Rough figures, taken from calculations and perturbed at random.

Going by approximate r²SCAN, the partition energy E$_{part}$ (in In$_{0.5}$Al$_{0.5}$P − in In$_{0.5}$Ga$_{0.5}$P) for an interfacial Ge impurity occupying the Al, Ga or In site in the In$_{0.5}$Al$_{0.5}$P-on-In$_{0.5}$Ga$_{0.5}$P(001) heterostructure (1.55×10¹⁴ per cm²) should be -0.03 eV.
Note that the approximate HSE complex binding energy for p-type limit, E$_{F}$ = E$_{v}$ (energy cost of separating the pair) for a Ga–S defect pair (GaSi–SC) in 4H-silicon carbide (P6$_{3}$mc) is 0.9 eV.
Evaluating the complex binding energy for (B$_{Ga}$–Mg$_{Ga}$)$^{×}$ formed from B$_{Ga}^{×}$ + Mg$_{Ga}^{×}$ (energy cost of separating the pair) for a B–Mg defect pair (BGa–MgGa) in wurtzite gallium nitride with approximate HSE gives about 0.28 eV.
In the case of a Mg–N defect pair (MgTi–NO) in anatase titanium dioxide (I4$_{1}$/amd), the lowest energy found relative to the nearest-neighbour configuration for defects 3.87 Å apart in charge state -3 from approximate r²SCAN is about -0.83 eV.
The predicted complex binding energy for (Sn$_{In}$–V$_{P}$)$^{••}$ formed from Sn$_{In}^{•}$ + V$_{P}^{•}$ (energy cost of separating the pair) for a Sn–vacancy defect pair (SnIn–VP) in zinc blende indium phosphide (F-43m), using approximate r²SCAN, is -0.08 eV.
Q: What is the approximate HSE segregation energy relative to bulk silicon for C incorporated on Ge or Si sites at the boundary between the Si$_{0.5}$Ge$_{0.5}$ layer and the underlying Si(001) (1.69×10¹⁴ per cm²) (remark: the alloy is an ordered stand-in)? A: about 0.0 eV.
Approximate HSE06 with spin–orbit coupling segregation energy with respect to a bulk site for B for Si in the film (site 7, with 4 Ti, 2 Ge and 2 Si as neighbours) at a contact of amorphous Ti0.33(Si,Ge)0.67 on Si0.5Ge0.5, sample 4: about -0.66 eV.
Turning to S_Si on the film side of the a-Ti$_{0.50}$Si$_{0.50}$/Si contact (sample 13, site 12, coordinated by 7 Ti), the approximate r2SCAN (VASP, relaxed, k points: 4) segregation energy with respect to a bulk site amounts to about -2.83 eV.
The approximate HSE data give the E$_{seg}$ (relative to bulk In$_{0.5}$Ga$_{0.5}$P) for F_i at the In$_{0.5}$Al$_{0.5}$P/In$_{0.5}$Ga$_{0.5}$P(001) heterointerface (1.55×10¹⁴ per cm²) as about -0.65 eV.
Within approximate dielectric-dependent hybrid with spin–orbit coupling, the conduction band step from KNbO$_{3}$ to Sr$_{0.5}$Pb$_{0.5}$Hf$_{0.5}$Sn$_{0.5}$O$_{3}$ for KNbO3/Sr0.5Pb0.5Hf0.5Sn0.5O3 on KNbO3(001) (remark: this method failed a lab check: barrier for electrons) comes to about 1.8 eV.
The approximate r2SCAN+rVV10 with HSE06 band edges prediction for the E$_{F}$ − E$_{v}$ at the interface of Bi(01-12) [R-3m] on a ZrSiO$_{4}$(110) [I4$_{1}$/amd] substrate (remark: this method failed a lab check: a barrier's change between two metals on one substrate) is about 5.0 eV.
If approximate r²SCAN is used for Zr migration by the vacancy mechanism in Cu (Fm-3m, fcc, on Cu's site, paired with a vacancy of Cu), the resulting diffusional activation energy is 1.0 eV.
For a F–Ge defect pair (FO–GeAl) in sapphire (alumina), the lowest energy found relative to the nearest-neighbour configuration for defects 3.43 Å apart in charge state +2 at the approximate r²SCAN level of theory is about -0.3 eV.
For a substitutional N impurity at the O site (NO) in hafnium oxide (HfO$_{2}$) (Pca2$_{1}$), the (0/+) charge transition level above the VBM expected from approximate PBE0 is about 2.2 eV.
Modelling Bi replacing As or P at the interface of In$_{0.5}$Ga$_{0.5}$P grown on GaAs(001) (0.78×10¹⁴ per cm²) with approximate r²SCAN, one finds that the E$_{seg}$ (relative to bulk In$_{0.5}$Ga$_{0.5}$P) is -0.09 eV.
The approximate r²SCAN number for the (−/0) charge transition level above the VBM of N on O's site in alpha-quartz SiO2 (P3221) is 2.93 eV.
